Formula, Space group, Case, Method, Remark, Formation energy with Fermi level in mid gap [eV]
Cs2Sc2US6, #12, "hydrogen interstitial (H_i), optimal growth conditions for forming the defect", ML-r²SCAN with HSE06 band edges, further charges may be stable, 1.36